Estimates, from a fitted model

# ML-estimated direct gap [electron volts]; ML-estimated Debye temperature [K]; ML-estimated thermal conductivity [W/(m K)]; ML-estimated enthalpy of formation [eV per atom]
La11Sb4O26 4.90 428 1.8 -3.2
K2AuN2 (#164) 2.18 206 2.0 -0.16
Te0.85Se0.15 0.60 151 1.3 -0.04
Ge0.8Ba0.2S 2.12 248 0.8 -0.75
GeS0.6Se0.4 1.41 245 1.4 -0.33
I-42m MgAl2Se4 3.37 261 2.9 -1.2
CaZr4I3N5 2.46 283 3.8 -1.7
Ge0.5Sn0.5S (#62) 1.42 240 1.1 -0.46